Estimated by a model fitted to DFT

Ag₂BaSnS₄ (001) with a Cu₃Al (001) overlayer / ML-predicted r2SCAN+rVV10 (remark: this method failed a lab check: work of separation) / work of separation: 0.87 J/m²
iron trigallide (101) with a TmIn₃ (110) overlayer / ML-predicted r2SCAN+rVV10 (remark: this method failed a lab check: work of separation) / work of separation: 2.33 J/m²
lanthanum disilicate (011) with a Zr₅Ge₃ (10-10) overlayer / ML-predicted r2SCAN+rVV10 (remark: this method failed a lab check: work of separation) / work of separation: 1.65 J/m²
dicobalt boride (110) with a titanium carbide (100) overlayer / ML-predicted r2SCAN+rVV10 / work of separation: 3.53 J/m²
TaNi₃ (010) with an indium monotelluride (100) overlayer / ML-predicted r2SCAN+rVV10 / work of separation: 2.75 J/m²
TiRe (111) with a divanadium carbide (010) overlayer / ML-predicted r2SCAN+rVV10 / work of separation: 5.86 J/m²
Ccce AuSn4(010) on Fm-3m TaN(100) / ML-predicted r2SCAN+rVV10 / work of separation: 1.17 J/m²
Zr₃O (10-11) with a LaRh₂ (100) overlayer / ML-predicted r2SCAN+rVV10 / work of separation: 4 J/m²
P21/c Pd7Se2(10-1) on P4/mmm TiAlN2(001) [rock salt (100)] / ML-predicted r2SCAN+rVV10 / work of separation: 2.49 J/m²
cadmium telluride (110) with a KNdTe₂ (10-14) overlayer / ML-predicted r2SCAN+rVV10 / work of separation: 0.41 J/m²
Y₅Si₃ (10-10) with a dizirconium silicide (101) overlayer / ML-predicted r2SCAN+rVV10 / work of separation: 2.93 J/m²
barium aluminate (10-10) with a titanium diselenide (0001) overlayer / ML-predicted r2SCAN+rVV10 (remark: this method failed a lab check: work of separation) / work of separation: 0.43 J/m²
HfMo₂ (111) with a hafnium diboride (0001) overlayer / ML-predicted r2SCAN+rVV10 / work of separation: 7.81 J/m²
ThNi₂ (0001) with a niobium (110) overlayer / ML-predicted r2SCAN+rVV10 / work of separation: 4.51 J/m²
titanium carbide (100) with a HgIn (01-12) overlayer / ML-predicted r2SCAN+rVV10 / work of separation: 1.42 J/m²
Pm-3m Fe4N(100) on Pnma NiSi(001) / ML-predicted r2SCAN+rVV10 / work of separation: 4.12 J/m²
Bi₂Te₂S (0001) with a CaMg₂Bi₂ (0001) overlayer / ML-predicted r2SCAN+rVV10 / work of separation: 0.38 J/m²
barium orthostannate (001) with a holmium arsenide (100) overlayer / ML-predicted r2SCAN+rVV10 (remark: this method failed a lab check: work of separation) / work of separation: 1.29 J/m²
Cmcm Hf3AlN(010) on Pnma ZrGe(110) / ML-predicted r2SCAN+rVV10 / work of separation: 3.07 J/m²
Cu3Au(111) on GeO2(101) (rutile structure) / ML-predicted r2SCAN+rVV10 (remark: this method failed a lab check: a work of adhesion's change between two substrates) / work of separation: 1.36 J/m²
silica (100) (I-42d) with a LiAlSi (110) overlayer / ML-predicted r2SCAN+rVV10 / work of separation: 1.89 J/m²
Ca₃SiO (100) with a PdCu₃ (110) overlayer / ML-predicted r2SCAN+rVV10 (remark: this method failed a lab check: work of separation) / work of separation: 2.31 J/m²
thorium mononitride (111) with a diplatinum silicide (100) overlayer / ML-predicted r2SCAN+rVV10 / work of separation: 3.8 J/m²
zinc pyrovanadate (111) with a tantalum phosphide (101) overlayer / ML-predicted r2SCAN+rVV10 (remark: this method failed a lab check: work of separation) / work of separation: 1.8 J/m²